{"compound": "film of TiS on 6H-SiC(0001)", "method": "ML-r2SCAN with HSE06 band edges", "remark": "this method failed a lab check", "n-type barrier height [eV]": 0.36}
{"compound": "film of YGa2 on c-BN(110)", "method": "ML-r2SCAN with HSE06 band edges", "remark": "this method failed a lab check", "n-type barrier height [eV]": 2.51}